Estimated by a model fitted to DFT

Compound & Functional & Remark & Work of separation [J/m²] \\
\hline
Nb$_5$Se$_4$(100)/PtSn(10$\bar{1}$0) junction & estimated r²SCAN+rVV10 & - & 0.5 \\
Nb$_2$Se$_3$(10$\bar{1}$)/Pd$_2$Ge(10$\bar{1}$0) junction & estimated r²SCAN+rVV10 & - & 1.1 \\
Nb$_3$Te(111)/tetragonal PbTiO$_3$(100) junction & estimated r²SCAN+rVV10 & this method failed a lab check: work of separation & 2.4 \\
I41/amd YSi2(001) on Cmcm Pd3Te2(010) & estimated r²SCAN+rVV10 & - & 2.6 \\
SrGa$_4$(103)/SrMg(100) junction & estimated r²SCAN+rVV10 & - & 1.6 \\
NbO(100)/cubic PbTiO$_3$(100) junction & estimated r²SCAN+rVV10 & this method failed a lab check: work of separation & 3 \\
BaNb$_7$O$_9$(001)/Hf$_5$Te$_4$(110) junction & estimated r²SCAN+rVV10 & - & 0.9 \\
Ag$_2$ZnSiS$_4$(010)/CaMg$_2$As$_2$(10$\bar{1}$1) junction & estimated r²SCAN+rVV10 & - & 0.6 \\
PdSi(101)/P(010) junction & estimated r²SCAN+rVV10 & this method failed a lab check: work of separation & 1 \\
SnF$_4$(001)/LiCl(100) junction & estimated r²SCAN+rVV10 & - & 0.1 \\
Ta$_2$Se$_3$(10$\bar{1}$)/Rh$_2$P(111) junction & estimated r²SCAN+rVV10 & - & 1.1 \\
P63/mmc Os(10-11) on Cmcm SrSn(001) & estimated r²SCAN+rVV10 & - & 2.5 \\
P-6m2 WC(10-10) on I4/mmm Y2BiO2(001) & estimated r²SCAN+rVV10 & - & 3.4 \\
Hf(0001) on a corundum-structured Al$_2$O$_3$(11$\bar{2}$0) substrate & estimated r²SCAN+rVV10 & this method failed a lab check: a work of adhesion's change between two substrates & 2.3 \\
SrWO$_4$(001)/CaMnO$_3$(010) junction & estimated r²SCAN+rVV10 & - & 1.5 \\
Ba$_2$BiSbO$_6$(0001)/tetragonal ZrO$_2$(101) junction & estimated r²SCAN+rVV10 & - & 0.7 \\
Li$_2$AgSb(100)/Ba$_2$ZnAs$_2$(010) junction & estimated r²SCAN+rVV10 & - & 1 \\
YSb(100)/PtO$_2$(110) junction & estimated r²SCAN+rVV10 & this method failed a lab check: work of separation & 2.5 \\
Ni$_3$Si(111)/monoclinic MoO$_2$(100) junction & estimated r²SCAN+rVV10 & - & 1.8 \\
Im-3m Mo(110) on R-3m NaTmS2(0001) & estimated r²SCAN+rVV10 & this method failed a lab check: work of separation & 1.1 \\
Pnma SnSe(100) on R-3m CuGaO2(01-12) & estimated r²SCAN+rVV10 & - & 0.5 \\
cubic HfO$_2$(110)/AgAlSe$_2$(101) junction & estimated r²SCAN+rVV10 & - & 1.1 \\
Ta(110)/ZnAs(001) junction & estimated r²SCAN+rVV10 & this method failed a lab check: work of separation & 2.7 \\
SrSn(001)/Os(10$\bar{1}$1) junction & estimated r²SCAN+rVV10 & - & 2.6 \\